Estimates, from a fitted model

Table. ML-estimated direct energy gap [eV].
Al<sub>11</sub>Si<sub>2</sub>BC<sub>11</sub> = 3.24
K<sub>2</sub>PdN<sub>2</sub> = 1.87
BaIH<sub>5</sub>Ti<sub>6</sub>N<sub>3</sub> = 1.65
RhAsSe4 = 1.20
Tb(AgTe)3 = 0.94
CsAu<sub>2</sub>S<sub>2</sub> = 2.35
(CH<sub>3</sub>NH<sub>3</sub>)<sub>3</sub>P<sub>2</sub>Cl<sub>9</sub> = 5.29
Sr<sub>2</sub>NbBiO<sub>6</sub> = 3.34
CdB<sub>2</sub>Se<sub>4</sub> = 2.81
BiS<sub>0.46</sub>Se<sub>0.54</sub>I = 1.43
Al<sub>4</sub>SiGe<sub>4</sub> (P6<sub>3</sub>mc) = 1.11
Cu<sub>0.95</sub>Ag<sub>0.05</sub>In<sub>5</sub>S<sub>8</sub> = 1.62
Tl6In2NiTe7 = 0.71
Cd<sub>2</sub>Ir<sub>2</sub>Se<sub>7</sub> = 1.16
HfAl<sub>3</sub>Ga<sub>3</sub>Se<sub>11</sub> = 2.48
Al4GeC4 = 2.87
MgBi2S4 = 1.79
TlPtCrS<sub>4</sub> = 1.30
AsBaCsSe<sub>4</sub> = 2.03
Al<sub>2</sub>Na<sub>2</sub>Bi<sub>2</sub>S<sub>3</sub>Cl<sub>8</sub> = 3.35
Ga<sub>4</sub>SiC<sub>4</sub> (P6<sub>3</sub>mc) = 2.67
Be<sub>2</sub>Cl<sub>22</sub>K<sub>9</sub>Nd<sub>3</sub> = 6.62
Al<sub>0.1</sub>Ga<sub>1.9</sub>O<sub>3</sub> = 5.23
Cu<sub>3</sub>S = 1.44
In<sub>0.5</sub>Sc<sub>1.5</sub>Se<sub>3</sub> = 1.63
KI<sub>0.02</sub>Br<sub>0.98</sub> = 6.72
Rb<sub>3</sub>DyCl<sub>6</sub> = 6.93
Zn<sub>0.89</sub>Fe<sub>0.11</sub>S = 2.69
Cs2AgBiBr4.99I1.01 = 2.49
SiO<sub>0.06</sub>S<sub>1.94</sub> = 4.29
(CH<sub>3</sub>OH<sub>3</sub>)<sub>3</sub>Bi<sub>2</sub>I<sub>9</sub> = 2.33